{"compound": "Cu(111)/ζ-Fe2N-structured Mo2C(101)", "method": "ML-r2SCAN+rVV10", "remark": "this method failed a lab check", "work of separation [J m⁻²]": 3.29}
{"compound": "Sc2Pd5Ag", "space_group": "No. 55", "method": "ML-r²SCAN", "predicted energy gap [eV]": 0.00}
{"compound": "ordered Sr2Hf0.5Ti0.5O4", "space_group": "No. 127", "method": "ML-r²SCAN", "isotropic average of the lattice thermal conductivity tensor at room temperature without isotopic disorder (phonon Boltzmann equation, r2SCAN meta-GGA) [W/(m·K)]": 2.75}
{"compound": "Ca3Hf2O7", "space_group": "Pmc21", "method": "ML-r²SCAN", "high-frequency dielectric constant": 3.88}